Source of all values: a machine-learned model estimating the named method's output, not calculations or measurements. Some random noise has been added.

Modelling the Ru-on-Ge substitution and Br substituting for Ge in adjacent positions in the germanium lattice with ML-estimated HSE06, one finds that the neutral binding energy (referenced to the two isolated neutral defects, positive if pairing is favoured) is 1.2 eV.
Within ML-estimated HSE06, the interstitial trapping energy (energy before capture minus energy after, neutral charge states throughout) for an interstitial H atom attached to a cluster of one B substituted next to a vacancy in Ge comes to about 3.2 eV.
Modelling an interstitial Hf atom as a nearest neighbour of vanadium at a site normally held by Si in zircon, ZrSiO4 with ML-estimated HSE06, one finds that the defect-pair binding energy (all species neutral, positive for attraction) is 1.71 eV.
The entry for O at an interstitial site immediately neighbouring Ga occupying one Ge site in germanium records the ML-estimated HSE06 complex binding energy (sum of the two neutral formation energies minus that of the neutral pair) as 0.8 eV.
What does ML-estimated r2SCAN give for the best-site segregation energy of the Ti3Pt5/Si(111) heterointerface hosting the Ti_i defect (remark: an idealized interface)? -2.03 eV.
With exchange and correlation described by ML-estimated r2SCAN, the interface segregation energy (referenced to the dopant inside the semiconductor, negative if the best interface site attracts it) for the Ni interstitial at the interface between Tl (hcp) and Si(001) (remark: an idealized interface) is -0.71 eV.
Method: ML-estimated HSE06; property: neutral binding energy (referenced to the two isolated neutral defects, positive if pairing is favoured); structure: Cr occupying one Zr site and F at an interstitial site on neighbouring sites in ZrO2 (P21/c); value: about 1.49 eV.
The value we adopt for the ML-estimated HSE06 pair stabilization energy (energy saved by combining two neutral defects into a neutral complex) of a pair of adjacent defects in silicon comprising Ni occupying one Si site and an interstitial N atom is 1.2 eV.
At the ML-estimated HSE06 level, the neutral binding energy (referenced to the two isolated neutral defects, positive if pairing is favoured) for substitutional Cu next to one Al atom in an interstitial position in Ge (Fd-3m) is 2.5 eV.
If ML-estimated HSE06 is used for the nearest-neighbour pair of the Au_Ge substitutional defect and an extra H atom between lattice sites in germanium, the resulting binding energy (cost of moving the two defects far apart, all species neutral) is 1.16 eV.
Density functional theory with ML-estimated r2SCAN+rVV10 puts the work of separation for an overlayer of Cu(001) on N-ended TaN(10-12) (tungsten carbide structure) with a sheet density of 8.0e14 O atoms per cm² at the buried interface (remark: this method has passed no lab check, and failed one on pairs that react) at 1.2 J/m².
For the best-site segregation energy (interface minus semiconductor interior) for the amorphous Ta0.6Si0.4O2.3/Si(001) heterointerface hosting a single S atom replacing Si (remark: an idealized interface; a learned potential made the glass), the ML-estimated r2SCAN value is about -0.6 eV.
In the ML-estimated HSE06 description of one Cl atom in an interstitial position as a nearest neighbour of B occupying one Ge site in germanium, the defect binding energy (pair and separate parts all uncharged, positive means bound) is 1.2 eV.
